Values estimated by a neural network for known or invented materials (not simulated directly)

Calculations on gadolinium zirconate (space group P4_2/n) with ML-DFT-r2SCAN yield a hole mass of 4 m_e.

With ML-r2SCAN+rVV10, we obtain for Rb3La4Fe2Cu3Se9S3 (space group Cmcm) a hole mass of 2.3 m_e.